Values estimated by a neural network for real and hypothetical materials.

compound & space group & functional & net moment [μB per atom] \\
\hline
Cr2 O4 Si1 & Pnma & ML-r2SCANh & 0.000 \\
LaIn4SnS8 & R3m & ML-r2SCAN+rVV10 & 0.000 \\